Compound & Theory & Remark & Formation energy [eV atom⁻¹] \\
\hline
a-AsS (atomic ratio As:S = 22:78) & ML-r²SCAN+D3 & a learned potential made the glass & 0.01 \\